Estimated by a model fitted to DFT

- alpha-quartz SiO₂ (P3₂21), Hf–Zn defect pair (HfSi–ZnSi): ML-predicted HSE06 (remark: shallow levels aren't counted) transition level above valence band (0/-1) 2.35 eV
- 4H-SiC (P63mc), N on C's site next to Zn on Si's site: estimated HSE06 (remark: shallow levels aren't counted) transition level above valence band (0/-1) 0.53 eV
- diamond cubic Si, Ag–Re defect pair (AgSi–ReSi): ML-estimated HSE06 (remark: shallow levels aren't counted) transition level above valence band (+1/0) 0.66 eV
- m-HfO₂, Re–S defect pair (ReHf–SO): surrogate HSE06 (remark: shallow levels aren't counted) transition level above valence band (+8/+7) 0.01 eV
- cubic Y₂O₃ (Ia3̄), In–vacancy defect pair (InY–VO): estimated HSE06 (remark: shallow levels aren't counted) transition level above valence band (-1/-2) 5.3 eV
- ZrSiO₄ (I4₁/amd), C–C defect pair (CZr–CZr): estimated HSE06 (remark: shallow levels aren't counted) transition level above valence band (0/-2) 4.2 eV
- wurtzite AlN, As–Cl defect pair (AsN–ClN): estimated HSE06 (remark: shallow levels aren't counted) transition level above valence band (+4/+3) 0 eV
- zinc-blende Si₀.₅Ge₀.₅, Si–Co defect pair (Si(Ge)–Coᵢ), ordered alloy: ML-estimated HSE06 (remark: shallow levels aren't counted) transition level above valence band (+1/0) 0.93 eV